crystal & space group & system & method & remark & result \\
\hline
monoclinic TlGeB$_5$O$_{10}$ & P2$_1$/c & (1 0 $\bar{1}$) surface & ML-DFT (r2SCAN) & - & specific surface energy 0.4 J m-2 \\
MgLa–CdZnTe$_2$(001) interface & - & - & ML-DFT (r2SCAN) & - & interface energy per unit area -1.9 J m-2 \\
monoclinic GdPd$_3$Ge$_2$ & C2/m & (1 1 $\bar{3}$) surface & ML-RPBE & - & energy of hydrogen adsorption with the revised Perdew–Burke–Ernzerhof (RPBE) functional -0.3 eV \\
amorphous In2O3 on SiGe3 & - & - & ML-r2SCAN with hybrid band edges & a learned potential made the glass; this method failed a lab check & CBO (In$_2$O$_3$ relative to SiGe$_3$) -1.2 eV \\
rhombohedral NaAg$_2$AsCl$_6$ & R3 & - & ML-r2SCAN+rVV10 & - & m$_h$ 3 m_e \\
La6ZrAl16B & P4/mmm & - & ML-DFT (r2SCAN) & - & plasma frequency 3.2 eV \\
orthorhombic SrVO$_3$F & Pnma & - & ML-r2SCAN+rVV10 & - & bulk elastic modulus 85 GPa \\
amorphous SiO2/HfO2 with an oxide layer of 75% Ge and 25% B & - & - & ML-DFT (r2SCAN) & a learned potential made the glass; this method failed a lab check; the HfO2 is largely crystalline & threshold voltage shift -0.11 V \\